# Machine-learning estimates for possibly hypothetical materials

ML-r²SCAN predicts that the TiC–4H-SiC (0001) interface has an areal energy density of the interface of 1.15 J m⁻². ML-r²SCAN gives the HfNi2Ga–Cd2SeTe (110) interface an areal energy density of the interface of 0.43 J m⁻². ML-r²SCAN predicts that the NiZn–InGaP2 (001) interface has an areal energy density of the interface of 0.61 J m⁻². ML-r²SCAN predicts that the Sc–BeTe (001) interface has an areal energy density of the interface of -1.06 J m⁻². ML-r²SCAN gives the RhTe2–GaN (0001) interface an areal energy density of the interface of 1.40 J m⁻². ML-r²SCAN gives the ScCu–Si (111) interface, with interfacial Se an areal energy density of the interface of -0.79 J m⁻². ML-r²SCAN predicts that the Mg2La–Si (110) interface has an areal energy density of the interface of -0.20 J m⁻². ML-r²SCAN predicts that the ZrCr2–AlN (000-1) interface has an areal energy density of the interface of 1.74 J m⁻². ML-r²SCAN gives the VB2–Ga2AsSb (110) interface an areal energy density of the interface of 1.58 J m⁻². ML-r²SCAN gives the HfGa2–AlP (110) interface an areal energy density of the interface of 0.99 J m⁻². ML-r²SCAN predicts that the Ti3Ga–Si (001) interface, with interfacial B has an areal energy density of the interface of 0.11 J m⁻². ML-r²SCAN gives the YGe–ZnO (000-1) interface an areal energy density of the interface of -4.88 J m⁻². ML-r²SCAN predicts that Nb3Ga2 on Si(001) has an areal energy density of the interface of 0.90 J m⁻². ML-r²SCAN gives SrSi on GaP(001) an areal energy density of the interface of -0.34 J m⁻². ML-r²SCAN predicts that the PdZn–ZnTe (001) interface has an areal energy density of the interface of 1.02 J m⁻². ML-r²SCAN predicts that the Ti3Cu4–In2AsP (001) interface has an areal energy density of the interface of -0.59 J m⁻². ML-r²SCAN predicts that the YPt2–AlP (001) interface has an areal energy density of the interface of 0.46 J m⁻². ML-r²SCAN gives the Rh3Se8–GaSb (001) interface an areal energy density of the interface of 0.35 J m⁻². ML-r²SCAN gives the Hf–AlGaSb2 (001) interface an areal energy density of the interface of 0.08 J m⁻². ML-r²SCAN predicts that the GdSi–O-terminated diamond (111) interface has an areal energy density of the interface of -5.65 J m⁻². ML-r²SCAN gives the Yb3Si5–N-terminated diamond (111) interface an areal energy density of the interface of 4.15 J m⁻². ML-r²SCAN predicts that the CaSi–AlGaN2 (10-10) interface has an areal energy density of the interface of 0.88 J m⁻². ML-r²SCAN gives the HfSi2–GaN (0001) interface an areal energy density of the interface of 0.32 J m⁻². ML-r²SCAN predicts that the ZrNi2Ga–AlGaAs2 (001) interface has an areal energy density of the interface of 0.45 J m⁻². ML-r²SCAN gives the LaRu2–AlP (001) interface an areal energy density of the interface of -0.95 J m⁻². ML-r²SCAN predicts that HfGa3 on 4H-SiC(000-1) has an areal energy density of the interface of 1.65 J m⁻². ML-r²SCAN gives the NbCr2–GaP (110) interface an areal energy density of the interface of 0.53 J m⁻². ML-r²SCAN gives the NiAs–GaSb (110) interface an areal energy density of the interface of 0.68 J m⁻². ML-r²SCAN gives the Mo2S3–β-Ga2O3 (100) interface an areal energy density of the interface of 1.13 J m⁻². ML-r²SCAN gives Mo5Si3 on c-BN(110) an areal energy density of the interface of 4.10 J m⁻². ML-r²SCAN gives the Os–AlN (0001) interface an areal energy density of the interface of 3.50 J m⁻². ML-r²SCAN gives the MoNi3–CdS (0001) interface an areal energy density of the interface of 0.94 J m⁻².